La2RhPt4Ag3 (P-4m2) by ML-r²SCAN → cohesive energy with SOC 4.73 eV atom⁻¹
Hf4CoAl (C2/m) by ML-r²SCAN → cohesive energy with SOC 5.62 eV atom⁻¹
Mn3Pd6Bi (C2/m, No. 12) by ML-r²SCAN → cohesive energy with SOC 4.01 eV atom⁻¹
Sn4GeO5 (I4) by ML-r2SCAN+rVV10 → cohesive energy with SOC 4.37 eV atom⁻¹